Estimates, from a fitted model

ML-estimated average atomic volume [Å³ per atom]:
Cd2InSe2I28Cl2: 42.1
Rb2HfCl6: 29.1
C3H7MoNO2S6: 14.04
RbNd2AgS4: 25.9
IrH4RuO6: 8.95
CaCrRhO4: 10.72
Dy2BrClO2 (space group P4/nmm): 18.70
Sr9Zn4Ba2O14: 16.10
TiCo2Si0.98Al0.02: 11.85
HoSi7Pd3: 16.08
ZrYbP (space group Pnma): 20.8
CrH2SeCO3F3: 12.71
Na2ZnCrF7: 12.50
As2Te3S2: 28.1
IrS8: 22.6
TbCuCo2: 15.33
TmSiIn: 21.3
Sr16Ta5N19: 18.79
Zr4.96Nd0.04Pt3: 19.68
CaSnPd2: 18.92
Sr2MgCu2N2O2: 13.46
Ag0.82InZn0.18Se2: 26.4
CaNb7O9: 12.37
LiRb2YbP2O8: 14.37